Rough figures, taken from calculations and perturbed at random

{"compound": "theta-Al2O3", "space_group": "C2/m", "system": "(F_O + F_O) complex", "method": "approximate HSE06 hybrid DFT", "transition level ε(0/−) measured from the VBM [eV]": 6}
{"compound": "wurtzite ZnO", "system": "(H_i + Ga_Zn) complex", "method": "approximate HSE06 hybrid DFT", "remark": "at or just beyond a band edge in HSE06", "transition level ε(2+/0) measured from the VBM [eV]": 2.06}
{"compound": "baddeleyite (ZrO2)", "system": "(Ta_Zr + Cl_O) complex", "method": "approximate HSE06 hybrid DFT", "Eb (energy cost of separating the pair) for (Cl_O-Ta_Zr)^+ formed from Cl_O^+ + Ta_Zr^0 [eV]": 0.05}
{"compound": "InGaZnO4", "space_group": "P2/m", "system": "(Li_Zn + Li_Zn) complex, chemically ordered alloy", "method": "approximate HSE06 hybrid DFT", "remark": "the host may rearrange around Li_Zn–Li_Zn(0)", "transition level ε(0/−) measured from the VBM [eV]": 0.67}
{"compound": "alpha-quartz GeO2", "space_group": "P3_121", "system": "(P_Ge + Al_Ge) complex", "method": "approximate HSE06 hybrid DFT", "remark": "the host may rearrange around Al_Ge–P_Ge(-2); Al_Ge–P_Ge(-2) may not be converged; at or just beyond a band edge in HSE06", "transition level ε(0/2−) measured from the VBM [eV]": 6.07}
{"compound": "TaN", "space_group": "P-6m2", "system": "gold–vacancy pair moving on the tantalum sublattice, WC-type", "method": "approximate r2SCAN meta-GGA", "Em in the (0 0 1) plane [eV]": 2.76}
{"compound": "rutile SnO2", "space_group": "P42/mnm", "system": "Sb on Sn's site next to Zn on Sn's site", "method": "approximate HSE06 hybrid DFT", "Eb (energy cost of separating the pair) for (Sb_Sn-Zn_Sn)^0 formed from Sb_Sn^+ + Zn_Sn^- [eV]": 0.6}
{"compound": "cubic diamond (C)", "system": "(O_C + As_C) complex", "method": "approximate HSE06 hybrid DFT", "remark": "As_C–O_C(0) has rearranged away from the named sites", "Eb (energy cost of separating the pair) for EF at midgap [eV]": 2.15}